{"compound": "melt-quenched amorphous Al0.84Si0.16O0.93N0.44", "method": "ML-r2SCAN with HSE06's shift", "remark": "a learned potential made the glass; this method failed a lab check", "estimated optical band gap Eg from the Tauc plot [eV]": 4.83}
{"compound": "BaYMnSe4", "space_group": "P-1", "method": "ML-r2SCAN+rVV10", "G-modulus [GPa]": 17.0}
{"compound": "Zr0.8Al0.2O1.9 on top of Si3Ge", "method": "ML-r2SCAN with hybrid band edges", "remark": "a learned potential made the glass; this method failed a lab check", "conduction band discontinuity ΔEc (positive if higher in Zr0.8Al0.2O1.9) [eV]": 1.47}
{"compound": "Nb3Pt(100) (Pm-3n)/BN(110) (F-43m) stack", "method": "ML-r2SCAN+rVV10 with HSE06 band edges", "remark": "this method failed a lab check", "Ec − EF at the interface [eV]": 2.90}
{"compound": "Na2HgSiSe4(010) surface", "space_group": "Pc", "method": "ML-r2SCAN", "γ_surf [J/m2]": 0.20}
{"compound": "VPO4", "space_group": "C2/c", "method": "ML-r2SCAN", "static dielectric constant ε0": 9.1}
{"compound": "WO2", "space_group": "P6_3/mmc", "system": "antisite O on the W sublattice", "method": "ML-r2SCAN+rVV10 with HSE06 band edges", "remark": "further charges may be stable", "(0/1-) acceptor level above the valence band [eV]": 1.13}
{"compound": "CdSTe (Te fraction 0.25)/In0.625Al0.1875Ga0.1875As0.4375Sb0.5625 heterojunction, (001) orientation, at the in-plane lattice constant of InP", "method": "ML-HSE06 + SOC", "remark": "this method failed a lab check", "conduction band discontinuity ΔEc (positive if higher in In0.625Al0.1875Ga0.1875As0.4375Sb0.5625) [eV]": 0.37}
{"compound": "Ga2SiSe", "space_group": "Pna21", "system": "(010) surface", "method": "ML-r2SCAN+rVV10", "γ_surf [J/m2]": 0.75}
{"compound": "body-centered cubic Mo", "system": "dilute Ba dopant", "method": "ML-r2SCAN", "solution energy relative to the elemental solute [eV]": 6.23}
{"compound": "amorphous Si61Ta39 oxynitride with 16% N", "method": "ML-r2SCAN", "remark": "a learned potential made the glass", "ΔE_form [eV per atom]": -2.56}
{"compound": "In0.25Ga0.75Sb/GaAs0.5Sb0.5 on InP0.25Sb0.75(001)", "method": "ML-HSE06 + SOC", "remark": "this method failed a lab check", "conduction band discontinuity ΔEc (positive if higher in GaAs0.5Sb0.5) [eV]": -0.33}